Surrogate-model predictions

monoclinic HfO2, Te on O's site next to W on Hf's site / estimated HSE06 (remark: shallow levels aren't counted) / 0/-1 level below the conduction band minimum 1.2 eV
SiC (P63mc), Re migration by the vacancy mechanism, 4H, on Si's site, paired with a vacancy of Si, charge 0 / surrogate HSE06 / rate-limiting migration barrier 4.89 eV
Al2O3, P_i(+1), corundum / estimated r2SCAN / migration barrier 1.94 eV